Properties predicted by machine learning for real and hypothetical materials (not simulated directly).

formula	method	remark	formation energy E$_{f}$ [eV per atom]
non-crystalline germanium hafnium zinc oxide (Hf/(Ge+Hf+Zn) = 0.4, Zn/(Ge+Hf+Zn) = 0.15)	ML-r2SCAN+rVV10	a learned potential made the glass	-2.53